{"compound": "Cl4 Na1 Nb1 O1", "space_group": "#61", "method": "ML-r2SCAN+rVV10", "conduction-band effective mass [mₑ]": 7}
{"compound": "CaF2(110) (Fm-3m) grown on SrTiO3(100) (Pm-3m)", "method": "ML-r2SCAN+rVV10 with HSE06 band edges", "VBO (CaF2 relative to SrTiO3) [eV]": -2.9}
{"compound": "Si3N4(10-10) (P6_3/m)/Cu(111) (Fm-3m) junction, fit 4", "method": "ML-r2SCAN+rVV10", "remark": "this method failed a lab check", "ideal work of separation (W_sep) [J m⁻²]": 2.3}
{"compound": "BiGeO3", "space_group": "P-31m", "method": "ML-r2SCAN+rVV10", "predicted bandgap energy [eV]": 1.3}
{"compound": "Ni1 Si3 Ti3", "space_group": "#12", "method": "ML-r2SCAN", "shear elastic modulus [GPa]": 94}
{"compound": "CaF2(110) (Fm-3m) grown on NaF(100) (Fm-3m)", "method": "ML-r2SCAN+rVV10 with HSE06 band edges", "VBO (CaF2 relative to NaF) [eV]": -0.1}
{"compound": "Li4NdSbO6", "space_group": "C2", "method": "ML-r2SCAN", "effective hole mass [mₑ]": 3.0}
{"compound": "Cr1 Ge1 Se1", "space_group": "#29", "system": "Br on the Se site", "method": "ML-DD-RSH-CAM", "remark": "further charges may be stable", "charge-state transition level (0/+1) referenced to the VBM [eV]": 0.7}